Machine-learning estimates, not calculations

R-3m SrSn2As2(0001) on Ibam V6Si5(011); ML-estimated r2SCAN+rVV10; work of separation W_sep: 1.3 J m-2
hexagonal Ru(0001) deposited on orthorhombic CaBr2(110); ML-estimated r2SCAN+rVV10 (remark: this method failed a lab check: work of separation); work of separation W_sep: 0.6 J m-2
tetragonal AgGaS2(110) deposited on monoclinic As2Te3(100); ML-estimated r2SCAN+rVV10; work of separation W_sep: 0.4 J m-2
cubic Nb3Ge(111) deposited on trigonal InSiTe3(0001); ML-estimated r2SCAN+rVV10 (remark: this method failed a lab check: work of separation); work of separation W_sep: 2.4 J m-2